Estimated by a model fitted to DFT

sapphire (Al2O3), first-neighbour pair formed by the Cl-on-O substitution and the Li-on-Al substitution | ML-predicted HSE06 (remark: shallow levels aren't counted) | thermodynamic charge transition level (0/-1) from the valence band 1.36 eV
HfZrO4 (space group Pc), La atom occupying a Hf site beside an In atom occupying a Zr site, an ordered alloy | ML-estimated HSE06 | complex binding energy for total charge +1 0.89 eV
monoclinic ZrO2, Sc on Zr's site next to interstitial Cl | ML-predicted HSE06 | binding energy with pair and constituents neutral 2.43 eV
Y3Al5O12 (space group Ia-3d), Ta_i in charge state 0, garnet | estimated HSE06 | migration energy 1.17 eV
β-Ga2O3, Cu on Ga's site next to interstitial Cu | ML-estimated HSE06 | complex binding energy for total charge -1 1.58 eV
monoclinic HfO2 (space group P21/c), complex of a S-for-O substitution and vanadium at an interstitial site | ML-predicted HSE06 hybrid DFT | E_b ((S_{O}-vanadium_{i}) (q = +2) formed from S_{O} (q = 0) + vanadium_{i} (q = +2), energy cost of separating the pair) 0.34 eV
α-quartz SiO2, complex of a single Li interstitial and F on the O sublattice at nearest-neighbour separation | ML-HSE06 | binding energy (attraction positive) for F_O(-1) + Li_i(+1) → F_O–Li_i(0) 1.76 eV
3C-SiC (space group F-43m), interstitial Co next to interstitial Cu | estimated HSE06 | binding energy for E_F pinned at the valence band's top -0.68 eV
BeO (space group P63mc), As migration by the vacancy mechanism, wurtzite, on O's site, paired with a vacancy of O, charge +1 | estimated r2SCAN | migration barrier 3.39 eV
bixbyite In2O3 (space group Ia-3), substitutional Ti on the In sublattice beside I at an O site | ML-HSE06 | complex binding energy for total charge +4 -0.52 eV
2H-AlN, Si on the N sublattice immediately neighbouring N at an interstitial site | ML-estimated HSE06 (remark: shallow levels aren't counted) | transition level above valence band (+3/+2) 1.24 eV
rutile SnO2, Ag_Sn-Co_i pair | ML-estimated HSE06 | binding energy for E_F pinned at mid-gap 2.98 eV